the cobalt zirconium oxide CoZrO₃ (R3̄c, No. 167) has an ML-estimated refractive index n that is 2.32.